Output of a DFT surrogate

We ran ML-r2SCAN+rVV10 on BaS3 [P-421m] (at 300 K) and found that its isotopically pure lattice thermal conductivity is 2.20 W/(m K).